Learned estimates of DFT results for known or invented materials:

ML-r2SCAN+rVV10 gives AgRbKSb (P2₁/m, monoclinic) a mean electron mass of 0.39 m_e.
ML-HSE06 + SOC predicts that the interface of In₀.₁₂₅Al₀.₈₁₂₅Ga₀.₀₆₂₅Sb with InAs₀.₄₃₇₅P₀.₅₆₂₅, coherently strained to (001)-oriented InAs₀.₃₁₂₅P₀.₆₈₇₅ (remark: this method failed a lab check) has an electron barrier from the first layer into the second of -0.86 eV.
ML-DFT (r2SCAN) predicts that Ta₂Cu₂O₅ (Pmm2, orthorhombic) has an estimated band gap of 0.00 eV.
ML-DFT (r2SCAN) gives a-Al–Ge–Y–O (21.6 at.% Al, 11 at.% Ge, 5.3 at.% Y and 62.2 at.% O) (remark: a learned potential made the glass) a formation energy of -2.90 eV/atom.
ML-DFT (r2SCAN) predicts that AlGa₂CaON₃ (P3m1, trigonal) has a mean electron mass of 0.264 m_e.
ML-r2SCAN with HSE06 band edges gives 4H-SiC (000-1) covered by ScNi₂ (remark: this method failed a lab check) an electron barrier of 1.19 eV.
ML-DFT (r2SCAN) predicts that In3O3N (R3m) (remark: without LO-TO splitting) has a top optical phonon of 713 cm-1.
an ML model of a learned potential gives a-Ta–Si–Y–O–N (19.1 at.% Ta, 8.4 at.% Si, 4.8 at.% Y, 59.6 at.% O and 8.1 at.% N) a density of 5.86 g/cm³.